compound & symmetry & method & formation energy [eV/atom] \\
\hline
CaBi$_3$O$_6$ & C2/c & ML-r2SCAN+rVV10 & -1.62 \\